Estimated by a model fitted to DFT

Crystal; Space group; Case; Theory; Result
CdTe; -; N_Te bound to a nearest-neighbour Te vacancy in the +1 charge state, zinc-blende; ML-estimated r2SCAN; long-range migration barrier 1.49 eV
4H-SiC; -; diffusing In interstitials [+3]; surrogate r2SCAN; hopping barrier for long-range diffusion 2.28 eV
Ga2O3; C2/m; +2 state of diffusing Co interstitials, β-phase; ML-estimated r2SCAN; long-range migration barrier 0.37 eV
monoclinic ZrO2; -; C_O bound to a nearest-neighbour O vacancy with charge -2; ML-predicted r2SCAN; migration barrier 2.83 eV
AlN; -; interstitial Si atom in the -2 charge state, wurtzite; ML-r2SCAN; diffusion barrier 1.34 eV
Sc2O3; Ia-3; Ge interstitial in charge state 0, bixbyite; surrogate r2SCAN; migration barrier 1.15 eV
zircon, ZrSiO4; -; C on the O site paired with a O vacancy with charge 0; ML-r2SCAN; migration barrier 2.25 eV
orthorhombic YF3; -; diffusing Be interstitials with charge +2; surrogate HSE06; migration barrier 1.04 eV
Au; -; vacancy-assisted N on Au sites (with V_Au), fcc; estimated r2SCAN; rate-limiting migration barrier 0.52 eV
Y2O3; -; Ni on the Y site paired with a Y vacancy with charge -2, bixbyite; estimated r2SCAN; activation energy for migration 2.53 eV
GaSb; F-43m; Zr_Ga with a neighbouring V_Ga in charge state -2, zinc-blende; estimated r2SCAN; diffusion barrier 1.96 eV
CaF2; #225; interstitial vanadium diffusion, fluorite-type, charge state +1; ML-estimated r²SCAN; migration barrier 1.4 eV